1. Ca2ZrRu2 (space group #10), (1 0 -2)-oriented surface: ML-LDA vacuum work function 2.96 eV
2. BaPO3F (space group #14): ML-r2SCAN hole effective mass 10.1 m₀
3. BaTlCd2AgGeS6 (space group P-1): ML-r2SCAN+rVV10 formation energy from the elements -0.86 eV per atom
4. Ba2NbO4 (space group #14): ML-HSE06 clamped-ion dielectric permittivity ε(∞) 4.20
5. amorphous Si13Ga17Ag4S66: ML-r2SCAN+rVV10 (remark: a learned potential made the glass) formation energy -0.50 eV per atom
6. Zn3Se2Te (space group #9): ML-r2SCAN optical dielectric constant calculated with r2SCAN 6.96
7. a-Lu2Zn2O5/1L-MoTe2 interface: ML-r2SCAN with hybrid band edges (remark: a learned potential made the glass; this method failed a lab check) conduction-edge offset (Lu2Zn2O5 minus MoTe2) 1.44 eV
8. LiZr3Pd2N (space group #227): ML-r2SCAN+rVV10 G 64 GPa